Cd5Ti [P6/mmm], (30-31) facet
functional: ML-r2SCAN
surface energy: 0.77 J/m2

WZrMg2O6 [Fm-3m], neutral missing oxygen atom, μ_O at the O-rich limit
functional: ML-r2SCAN
formation energy: 5.68 eV